Machine-learning estimates, not calculations

ML-r2SCAN+rVV10 run on VIr3(100) with a hexagonal NbN(10-12) overlayer finished: work of separation = 5.03 J/m²